Surrogate-model predictions (not first-principles results)

With ML-r²SCAN+rVV10, we obtain for CsRb₃K₂As₂ (P3m1, #156) an electron effective mass along c of 0.178 m_0.
With ML-DFT (r2SCAN), we obtain for Ag₄ZrO₄ (I4̄2m, #121) an electron effective mass along c of 0.64 m_0.